ML-r2SCAN meta-GGA predicts that Re5Ge4 (I4/m, No. 87) has an enthalpy of formation of 0.15 eV atom⁻¹.
ML-r²SCAN+rVV10 predicts that bilayer Mg(OH)2 (remark: this method failed a lab check) has an interfacial work of separation of 0.553 J/m2.